Values estimated by a neural network for real and hypothetical materials

HfNb2 in P63/mmc, (21-30) surface by ML-r²SCAN -> vacuum work function 3.67 eV
Cu3Ni4 in I4/mmm, No. 139, (001) slab by ML-r²SCAN -> vacuum work function 4.57 eV